Values estimated by a neural network.

monoclinic Zn2GaGePS3 [Cm], neutral vacancy on the Zn sublattice, Zn-rich chemical potentials; ML-r²SCAN; formation energy 2.02 eV
orthorhombic Al2GeO4 [Imma], Ge-on-Al antisite defect; ML-r²SCAN with HSE06 band edges (remark: further charges may be stable); transition level above valence band (+1/0) 2.15 eV
Ni(001) on V2C(110) (ζ-Fe2N structure); ML-r²SCAN+rVV10 (remark: this method failed a lab check); work of separation 4.64 J/m²
monoclinic K2BeSiS4 [C2/c], (100) surface plane; ML-RPBE; adsorption energy of O by RPBE 1.45 eV
monoclinic Sc7Ru3 [C2/m]; ML-GGA-PBEsol; shear modulus 33.1 GPa
orthorhombic Sr3SiO4 [C222]; ML-r²SCAN; bulk modulus 76 GPa
monoclinic Zn4AsP3O14 [C2/c]; ML-r²SCAN, quasi-harmonic to first order; mean linear thermal expansion at 300 K by r2SCAN 5.8 10⁻⁶/K
trigonal Rb2SrCa6 [P-3m1], (0001) surface plane; ML-r²SCAN; adsorption energy of Cl by r2SCAN -2.91 eV
Sb (0001) on MgF2 (100); ML-r²SCAN+rVV10 (remark: this method failed a lab check); work of separation 0.19 J/m²
cubic ZnInCl3 [Pm-3m]; ML-HSE06; estimated band gap 3.28 eV
W3Zr/a-HfO2 interface; ML-r²SCAN (remark: a learned potential made the glass; this method failed a lab check); effective work function 3.65 eV
a-Lu0.6La0.4O0.91N0.39 on 4H-SiC; ML-r²SCAN with hybrid band edges (remark: a learned potential made the glass; this method failed a lab check); electron barrier -0.24 eV